Learned estimates of DFT results for real and hypothetical materials (not calculations):

Calculations on a-Ga23Te52S25 with ML-r²SCAN+rVV10 (remark: a learned potential made the glass) yield a Young's modulus of 24.9 GPa. Calculations on amorphous 80.6SiO2-7.5La2O3-11.8ZrO2 (mol%) with ML-r²SCAN+rVV10 (remark: a learned potential made the glass) yield a Young's modulus of 68 GPa. With ML-r²SCAN+rVV10, we obtain for amorphous 72WO3-25SiO2-3TeO2 (mol%) (remark: a learned potential made the glass) a Young's modulus of 39.9 GPa. With ML-r²SCAN+rVV10, we obtain for a-Ge51Sb25Se24 (remark: a learned potential made the glass) a Young's modulus of 43.4 GPa. Calculations on a-Al0.76Ga0.24O1.036N0.309 with ML-r²SCAN+rVV10 (remark: a learned potential made the glass) yield a Young's modulus of 164 GPa. With ML-r²SCAN+rVV10, we obtain for a-B72Nb28 (ρ = 2.599 g/cm³) (remark: a learned potential made the glass) a Young's modulus of 348 GPa. With ML-r²SCAN, we obtain for amorphous Ti68B19Si13 (remark: a learned potential made the glass; the modulus is about 15% above a fully relaxed glass's) a Young's modulus of 150 GPa. Calculations on amorphous 31.5TiO2-29.2SrO-27SiO2-12.4B2O3 (mol%) with ML-r²SCAN+rVV10 (remark: a learned potential made the glass) yield a Young's modulus of 64 GPa. Calculations on amorphous 71.8SiO2-28.2La2O3 (mol%) with ML-r²SCAN+rVV10 (remark: a learned potential made the glass) yield a Young's modulus of 75 GPa. Calculations on amorphous 82.1SnO2-12.6WO3-5.3Al2O3 (mol%) with ML-r²SCAN+rVV10 (remark: a learned potential made the glass) yield a Young's modulus of 118 GPa. Calculations on amorphous Co86Bi10W4 with ML-r²SCAN (remark: a learned potential made the glass; the modulus is about 15% above a fully relaxed glass's) yield a Young's modulus of 120 GPa. With ML-r²SCAN+rVV10, we obtain for a-Sb44Se56 (remark: a learned potential made the glass) a Young's modulus of 19.6 GPa. Calculations on amorphous 44.9Al2O3-33.3SnO2-21.7WO3 (mol%) with ML-r²SCAN+rVV10 (remark: a learned potential made the glass) yield a Young's modulus of 127 GPa. Calculations on amorphous 66.7SiO2-25.3La2O3-8Al2O3 (mol%) with ML-r²SCAN+rVV10 (remark: a learned potential made the glass) yield a Young's modulus of 77 GPa. With ML-r²SCAN, we obtain for a-Fe58S27Pt15 (remark: a learned potential made the glass; the modulus is about 15% above a fully relaxed glass's) a Young's modulus of 95 GPa. With ML-r²SCAN+rVV10, we obtain for a-Sb42Ag13Se45 (remark: a learned potential made the glass) a Young's modulus of 25.9 GPa. With ML-r²SCAN+rVV10, we obtain for amorphous Si61H14N21C4 at 1.886 g/cm³ (remark: a learned potential made the glass) a Young's modulus of 76 GPa. With ML-r²SCAN+rVV10, we obtain for amorphous 55La2O3-29B2O3-16Al2O3 (mol%) (remark: a learned potential made the glass) a Young's modulus of 78 GPa. Calculations on amorphous N64B22Si14 with ML-r²SCAN (remark: a learned potential made the glass; the modulus is about 15% above a fully relaxed glass's) yield a Young's modulus of 201 GPa. With ML-r²SCAN+rVV10, we obtain for a-Ge19Sb14Te58In9 (remark: a learned potential made the glass) a Young's modulus of 23.9 GPa. Calculations on amorphous 62.9Bi2O3-27.6La2O3-9.5SiO2 (mol%) with ML-r²SCAN+rVV10 (remark: a learned potential made the glass) yield a Young's modulus of 46.9 GPa. Calculations on amorphous Co66B15Fe14P5 with ML-r²SCAN (remark: a learned potential made the glass; the modulus is about 15% above a fully relaxed glass's) yield a Young's modulus of 170 GPa. With ML-r²SCAN+rVV10, we obtain for As30Lu5Ta65 metallic glass (remark: a learned potential made the glass) a Young's modulus of 144 GPa. Calculations on a-C88H12 (ρ = 2.910 g/cm³) with ML-r²SCAN+rVV10 (remark: a learned potential made the glass) yield a Young's modulus of 618 GPa.